A fitted model's guesses for materials that may not exist (not first-principles results):

According to ML-r²SCAN+rVV10, amorphous 60.8TeO2-26.8TiO2-9.3ZrO2-3.1Ta2O5 (mol%) (remark: a learned potential made the glass) has a density of 5.3 g/cm³.